Surrogate-model predictions

crystal; theory; remark; work of separation [J m⁻²]
P6̄m2 MoC(101̄0)/P4/nmm LaOF(001); estimated r2SCAN+rVV10; this method failed a lab check: work of separation; 0.8
R3m GeTe(112̄0)/I4̄2m Cu₂HgSiTe₄(110); estimated r2SCAN+rVV10; -; 0.67